* cesium bismuth fluoride Cs5BiF8 (I-4m2, no. 119): ML-DFT-HSE06 electronic polarizability α_e 26.5 Å³ per formula unit
* strontium titanium oxide Sr3Ti2O7 (I4/mmm, no. 139): ML-DFT-HSE06 electronic polarizability α_e 20.1 Å³ per formula unit
* strontium aluminum chromium fluoride SrAl2CrF11 (Fmm2, no. 42): ML-DFT-r2SCAN electronic polarizability α_e 12.2 Å³ per formula unit
* calcium beryllium selenide CaBeSe2 (R-3m, no. 166): ML-DFT-r2SCAN electronic polarizability α_e 12.7 Å³ per formula unit
* Sr4CaMgP4 (P-42c): ML-r2SCAN and r2SCAN+rVV10 electronic polarizability α_e 43.3 Å³ per formula unit
* lithium copper indium fluoride LiCuInF6 (P42nm, no. 102): ML-DFT-HSE06 electronic polarizability α_e 7.4 Å³ per formula unit
* Ca4 O1 Sb2 (I4/mmm, no. 139): ML-DFT-HSE06 electronic polarizability α_e 28.0 Å³ per formula unit
* Cu2 Ge1 S2 Te2 Zn1 (C2, no. 5): ML-DFT-HSE06 electronic polarizability α_e 31.7 Å³ per formula unit